Formula, Symmetry, Method, T_D [K]
Y-Mn-Fe-Ni compound YMnFe2Ni28, "P-42m, no. 111", ML-r2SCAN, 469
barium manganese vanadium oxide (Ba2MnVO6), "C2/c, no. 15", ML-r2SCAN+U, 428
Ni-Mg-Ga compound NiMgGa4, "P2/m, no. 10", ML-r2SCAN+rVV10, 322
Hf-Ti-Mn compound HfTiMn, "Imma, no. 74", ML-r2SCAN, 308
Ba-Sr-La-Mg compound Ba2Sr2La4Mg5, "C2/c, no. 15", ML-r2SCAN, 169
calcium copper aluminum silicide (CaCu2AlSi), "Imm2, no. 44", ML-r2SCAN, 411
plutonium strontium boride (PuSrB4), "Cmmm, no. 65", ML-r2SCAN, 516
Re-Os-Ir compound Re2OsIr, "Pa-3, no. 205", ML-r2SCAN, 457
Mn4As2O9, "P-3c1, no. 165", ML-r2SCAN+U, 522
S2Pt3Zn3, "R3m, no. 160", ML-r2SCAN, 213
MoIr, Pmma, ML-r2SCAN, 451
Y-Mg-Ir compound Y2Mg3Ir2, "C2/m, no. 12", ML-r2SCAN, 261
Ca-Al compound Ca5Al4, "C2/m, no. 12", ML-r2SCAN, 345
radium barium titanium sulfide (Ra3Ba3TiS8), "P-4, no. 81", ML-r2SCAN+rVV10, 215
BaCu6Ge2S8, "Pbcm, no. 57", ML-r2SCAN+rVV10, 311
Zr8Al, I4/mmm, ML-r2SCAN, 293
hafnium zirconium indium nitride (HfZrInN), "P-3m1, no. 164", ML-r2SCAN, 396
Rh-Cu-In compound Rh6Cu5In, "Immm, no. 71", ML-r2SCAN, 344
BaGeTeS6, "P-31c, no. 163", ML-r2SCAN, 238
tantalum vanadium mercury carbide (TaVHgC), "Pm, no. 6", ML-r2SCAN, 338
calcium copper fluoride (CaCuF5), "C2/c, no. 15", ML-r2SCAN+U, 425
manganese hafnium selenide (Mn2HfSe4), "P1, no. 1", ML-r2SCAN, 230
Cs6NaLi3Cu2Te6, "P2/m, no. 10", ML-r2SCAN+rVV10, 155
Pd12Te, P-1, ML-r2SCAN, 227